GaCd2LiTe4 (I-42m, #121); ML-HSE06 hybrid DFT; estimated energy gap 2.07 eV